ML-HSE06 predicts that amorphous Ge26Se59Te15 (remark: a learned potential made the glass) has a predicted gap without tail states of 2.06 eV.
ML-HSE06 gives amorphous Al37As32Mg31 oxide (remark: a learned potential made the glass) a predicted electronic gap counting tail states of 4.77 eV.